Learned estimates of DFT results for possibly hypothetical materials (not simulated directly).

## Ba3InP3 (#64)
ML-r2SCAN+rVV10 results
hole mass: 1.0 m_e

## MgAl2Sb4I8 (#164)
ML-r2SCAN+rVV10 results
hole mass: 0.8 m_e

## Sr12H17NO4W (#4)
ML-r2SCAN+rVV10 results
hole mass: 14 m_e

## YScS3 (#161)
ML-r2SCAN results
hole mass: 1.0 m_e

## Fr2PtH4 (I4/mmm)
ML-r2SCAN+rVV10 results
hole mass: 7 m_e

## BaSr2Ca3Sb4 (P21/c)
ML-r2SCAN+rVV10 results
hole mass: 1.1 m_e

## C18H22Cl4N10O3Re2 (#12)
ML-r2SCAN+rVV10 results
hole mass: 17 m_e

## BaCeAgSe3 (#63)
ML-r2SCAN+rVV10 results
hole mass: 18 m_e

## K2Rb14Ni8As7N (P21212)
ML-r2SCAN results
hole mass: 8 m_e

## Sr2CdBiSb (#36)
ML-r2SCAN+rVV10 results
hole mass: 0.31 m_e

## Ba5Ti2N6 (#2)
ML-r2SCAN results
hole mass: 4 m_e

## PbMoO3(SeO3) (#2)
ML-r2SCAN results
hole mass: 2.4 m_e

## NaAlTi3O8 (#8)
ML-r2SCAN results
hole mass: 5 m_e

## Cs2H3AsSeO8 (#2)
ML-r2SCAN results
hole mass: 23 m_e

## Ca2Y3N3H4 (#139)
ML-r2SCAN, averaged at 300 K, over all directions results
mean hole mass: 0.6 mₑ

## Cs2H2Cl3F (#42)
ML-r2SCAN+rVV10, averaged at 300 K results
mean hole mass: 4 mₑ

## K3Mg(CO3)(PO4) (#12)
ML-r2SCAN results
hole mass: 12 m_e

## Ba2Mg3Cu5Ge3O16 (#160)
ML-r2SCAN+U results
hole mass: 7 m_e

## Cs2Pd3Se4 (#69)
ML-r2SCAN+rVV10 results
hole mass: 1.5 m_e

## V2SiO6 (P42/mnm)
ML-r2SCAN+U results
hole mass: 5 m_e

## Tl2Bi2Te3Se3 (C2/c), carriers: both
ML-HSE06 with spin-orbit coupling where it matters, averaged at 300 K, over all directions results
mean hole mass in HSE06: 0.31 mₑ

## Ag2K5O2I3 (#139)
ML-r2SCAN+rVV10 results
hole mass: 2.1 m_e

## InAlBr4 (#52)
ML-r2SCAN+rVV10 results
hole mass: 3.1 m_e

## RbOsBr6 (R-3m)
ML-r2SCAN+rVV10 results
hole mass: 1.7 m_e